Learned estimates of DFT results for possibly hypothetical materials (not calculations)

| crystal | symmetry | system | method | specific surface energy [J m-2] |
|---|---|---|---|---|
| Pt2InSi3(0001) | No. 160 | - | ML-r²SCAN | 0.91 |
| NbGe | Fm-3m | (111) surface | ML-r²SCAN | 0.95 |
| RbPuMg2SnPb4Se9(100) | No. 83 | - | ML-r²SCAN | 0.28 |
| Pd4Pt5Ag2(010) | No. 12 | - | ML-r²SCAN | 1.67 |